At the ML-r2SCAN+U level, Mn₂LuBaSe₅ (P4/mmm, tetragonal) shows a Debye temperature TD of 214 K. According to ML-DFT (r2SCAN), a neutral vacant O site in Ga₂Ni₆O₇ (Fm3̄m, cubic) has a vacancy-induced Δμ_tot of 0.00 Bohr magnetons. At the ML-r2SCAN+U and HSE06 level, SrLaMo2O8 (I-4) shows a single-crystal elastic constant C12 of 86 GPa. At the ML-DFT (r2SCAN) level, Hf₂Zr₃Ca₂ (C2/m, monoclinic) shows a minimum unscreened plasma energy over polarizations of 1.9 eV.